At the ML-r²SCAN level, orthorhombic BiIrO<sub>3</sub> (space group Pnma) (temperature: 300) shows an isotope-pure κ<sub>ph</sub> at T = 300 K, averaged over directions (BTE, r2SCAN) of 4 W/(m K).